| Formula | Space group | Case | Theory | Result |
|---|---|---|---|---|
| Cs2Li2CeO4 | C2/m | diffusion of interstitial Ce, ion charge: 2, path: the easiest | ML-HSE06 on a learned potential's paths | diffusion energy barrier 1.22 eV |
| NaCuZrO3 | Cmcm | (010)-oriented surface | ML-r²SCAN | ionization potential 3.09 eV |